ML estimates for real and hypothetical materials (not first-principles results)

ML-r²SCAN predicts that Sn4Pt2MgBa (Amm2, orthorhombic) has an interband ε2 (1.25 eV) of 24.